ML estimates for materials that may not exist (not simulated directly)

Compound & Space group & Case & Functional & Remark & Result \\
\hline
YGa$_{3}$N$_{4}$ & Cm & Ga and Y on each other's sites, charge: 0 & ML-r2SCAN meta-GGA & - & energy to exchange two nearby atoms -1.02 eV \\
Pmmn RuB2(110) on P-6m2 InSe(0001) & - & - & ML-r2SCAN+rVV10 with HSE06 band edges & this method failed a lab check & electron barrier 0.00 eV \\
Ta5V2N8 & I4/mmm & - & ML-r2SCAN meta-GGA & - & estimated band gap 0.00 eV \\
MgGeO$_{3}$ & C2/c & C on the O site (CO) & ML-r2SCAN with HSE06 band edges & further charges may be stable & transition level above valence band (0/-1) 3.08 eV \\
a-(GeO$_{2}$)$_{0.675}$(Ta$_{2}$O$_{5}$)$_{0.325}$ & - & - & ML-r2SCAN+rVV10 & a learned potential made the glass & formation energy -2.40 eV/atom \\
Sc$_{5}$Ru$_{6}$Sn & P$\bar{3}$1m & - & ML-r2SCAN meta-GGA & - & plasma frequency 4.60 eV \\
CaSc$_{2}$O$_{4}$ & Cmcm & Zr on the Sc site (ZrSc) & an ML model of the study of a defect (r2SCAN, against HSE06's band edges, with one trapped carrier's self-interaction removed) & further charges may be stable & defect's formation energy in mid-gap, under the growth that favours it -1.72 eV \\
CuAu(101) on KCl(110) (rock salt structure) & - & - & ML-r2SCAN+rVV10 with HSE06 band edges & - & electron barrier 2.98 eV \\
BaGe$_{2}$O$_{4}$ & R$\bar{3}$ & neutral vacancy on the O sublattice (VO), O-rich conditions & ML-r2SCAN meta-GGA & - & formation energy 3.82 eV \\
TiRu(111) (Pm$\bar{3}$m)/AgScSe$_{2}$(0001) (P$\bar{3}$m1) interface, coincidence cell 2 & - & - & ML-r2SCAN+rVV10 with HSE06 band edges & this method failed a lab check & electron barrier 0.21 eV \\
ZnInAlSnAs$_{2}$P$_{2}$ & P$\bar{4}$2$_{1}$m & - & ML-r2SCAN meta-GGA & - & electronic permittivity by r2SCAN 10.3 \\
Sc3ReO & R-3c & - & ML-r2SCAN meta-GGA & - & shear modulus 59 GPa \\
Sr$_{4}$SnS$_{6}$(12$\bar{3}$2) slab & R$\bar{3}$c & - & ML-r2SCAN meta-GGA & - & surface energy 0.65 J/m2 \\
monolayer HfS2 on Cr(110) & - & - & ML-r2SCAN+rVV10 & - & unrelaxed work of separation 2.41 J/m² \\
K3Sc2Br9 & R-3 & at 300 K & ML-r2SCAN+rVV10 & - & isotopically pure lattice thermal conductivity 0.37 W/(m K) \\
1L-TiS$_{3}$ in contact with NbS$_{2}$ & - & - & ML-r2SCAN+rVV10 with HSE06 band edges & this method failed a lab check & electron barrier 0.96 eV \\
Ti$_{18}$Sn$_{4}$B$_{3}$Sb$_{8}$ & C2/c & - & ML-r2SCAN meta-GGA & - & bulk modulus 115 GPa \\
Ra5(PO4)3Br & P63/m & - & ML-r2SCAN meta-GGA & - & mean electron effective mass 0.41 m_e \\
Ca$_{3}$Mg$_{4}$Ga$_{6}$Pd$_{8}$W$_{3}$ & I4/mmm & - & ML-r2SCAN meta-GGA & - & plasma frequency 3.22 eV \\
Zr$_{3}$Ni$_{4}$Bi$_{4}$ & I$\bar{4}$2m & temperature: 300 & ML-r2SCAN meta-GGA & - & mean lattice thermal conductivity with one isotope of each element at 300 K by the Boltzmann equation in r2SCAN 7.2 W/(m K) \\
Li$_{2}$CaSiTe$_{4}$ & Pc & - & ML-r2SCAN, without spin-orbit coupling, over all directions & - & mean electron effective mass 0.87 m_e \\
a-Ge$_{23}$Te$_{13}$Se$_{64}$ & - & - & ML-r2SCAN meta-GGA & a learned potential made the glass & static dielectric constant 9.7 \\
PbSn$_{x}$Ti$_{1-x}$O$_{3}$ (x = 0.5)/AgNbO$_{3}$ interface grown on PbTiO$_{3}$(001) & - & - & an ML model of a dielectric-dependent hybrid + spin-orbit coupling & this method failed a lab check & hole barrier from the first layer into the second -0.04 eV \\
BeWN$_{2}$ & R3m & - & ML-r2SCAN meta-GGA & - & bulk modulus 309 GPa \\